Machine-learning estimates for materials that may not exist:

Pu32InGa3Bi12Te16 (R-3m) by ML-r²SCAN+rVV10 → estimated VBM–CBM gap 0.00 eV
ordered GaGe0.75Si0.25SbO6 (Pmm2) by ML-r²SCAN+rVV10 → estimated VBM–CBM gap 2.16 eV
Ti2Fe2RuGeGa2 (P-4m2) by ML-DFT (r2SCAN) → estimated VBM–CBM gap 0.00 eV
CaSnAuAs3 (Fmmm) by ML-DFT (r2SCAN) → estimated VBM–CBM gap 0.00 eV
Ti3SiC (P4/mbm) by ML-DFT (r2SCAN) → estimated VBM–CBM gap 0.00 eV
Ba2PuO2(PO4)2 (C2/m) by ML-DFT (r2SCAN) → estimated VBM–CBM gap 1.55 eV
Ag6GaAl (P4/mmm) by ML-DFT (r2SCAN) → estimated VBM–CBM gap 0.00 eV
Y2GaNi3P4 (C2/m) by ML-DFT (r2SCAN) → estimated VBM–CBM gap 0.00 eV
LaSr3Ag (Pm-3m) by ML-DFT (r2SCAN) → estimated VBM–CBM gap 0.00 eV
Y3SbS2 (Immm) by ML-DFT (r2SCAN) → estimated VBM–CBM gap 0.00 eV
Ni3O(OH)4 (Pnma) by ML-r²SCANh → estimated VBM–CBM gap 3.38 eV
Mo5Ir2Pt5 (C2/m) by ML-DFT (r2SCAN) → estimated VBM–CBM gap 0.00 eV
La2Cr2Ge2N (C2/m) by ML-DFT (r2SCAN) → estimated VBM–CBM gap 0.00 eV
Gd3In2Al3O12 (Ia-3d) by ML-r²SCAN+rVV10 → estimated VBM–CBM gap 4.19 eV
Mg3O2Te (Cc) by ML-r²SCAN+rVV10 → estimated VBM–CBM gap 2.04 eV
Cu5Zn3 (P4/mmm) by ML-DFT (r2SCAN) → estimated VBM–CBM gap 0.00 eV